Properties predicted by machine learning for real and hypothetical materials (not simulated directly)

Task: estimate the ML-HSE06+SOC result for GaAs0.1875Sb0.8125/ZnTe on InP(001) (remark: this method failed a lab check).
Answer: electron barrier from the first layer into the second 0.65 eV

Task: estimate the ML-HSE06+SOC result for an AlAs1−xSbx (x = 0.9375)/In0.75Al0.0625Ga0.1875As0.375Sb0.625 heterostructure, coherently strained to (001)-oriented AlSb (remark: this method failed a lab check).
Answer: electron barrier from the first layer into the second -0.99 eV